Estimated by a model fitted to DFT

[estimated HSE06] monoclinic HfO2 (space group P21/c), Nb occupying one Hf site immediately neighbouring In occupying one Hf site (remark: shallow levels aren't counted): distance of the -1/-2 level below the conduction band = 0.95 eV